Estimated by a model fitted to DFT

| Compound | Theory | Remark | Work of separation W_sep [J/m²] |
|---|---|---|---|
| ZnSnF₆(011̄2) with a Ti₂InN(0001) overlayer | surrogate r2SCAN+rVV10 | this method failed a lab check: work of separation | 4.18 |
| AlInAs₂(100) [zincblende (110)] with a Cu₆Sn₅(100) overlayer | surrogate r2SCAN+rVV10 | this method failed a lab check: work of separation | 1.24 |
| CaTe(100) with an Au(100) overlayer | surrogate r2SCAN+rVV10 | this method failed a lab check: work of separation | 1.05 |
| Si(100) with a Ni₃S₂(101̄1) overlayer | surrogate r2SCAN+rVV10 | this method failed a lab check: work of separation | 2.31 |
| MgI₂(0001) with a ZrW₂(110) overlayer | surrogate r2SCAN+rVV10 | this method failed a lab check: work of separation | 0.63 |
| PtSi(101) with a Zr(101̄0) overlayer | surrogate r2SCAN+rVV10 | - | 4.17 |
| Au(001)/PbWO₄(101) | surrogate r2SCAN+rVV10 | this method failed a lab check: a work of adhesion's change between two substrates | 0.54 |
| LiI(100) with a BaMoO₃(111) overlayer | surrogate r2SCAN+rVV10 | this method failed a lab check: work of separation | 0.54 |
| R-3m B13C2(0001) on Pm-3m Pd3Sn(111) | surrogate r2SCAN+rVV10 | - | 3.41 |
| Pnma TiB(001) on P63/mmc Ti(0001) | surrogate r2SCAN+rVV10 | - | 5.49 |
| Pnma TiSi(001) on Fm-3m Pd(111) | surrogate r2SCAN+rVV10 | - | 4.2 |
| Sb₂TeSe₂(0001) with a Zr(101̄0) overlayer | surrogate r2SCAN+rVV10 | this method failed a lab check: work of separation | 2.7 |
| CoAl(110)/HfSi(111) | surrogate r2SCAN+rVV10 | this method has passed no lab check, and failed one on pairs that react | 3.17 |
| Pm-3m HoMg(110) on P42/mnm TiO2(110) | surrogate r2SCAN+rVV10 | this method failed a lab check: work of separation | 2.87 |
| PrPt₂(111) with a HfC(100) overlayer | surrogate r2SCAN+rVV10 | - | 2.46 |
| CaCO₃(0001) with a Ni₃Si(111) overlayer | surrogate r2SCAN+rVV10 | this method failed a lab check: work of separation | 0.81 |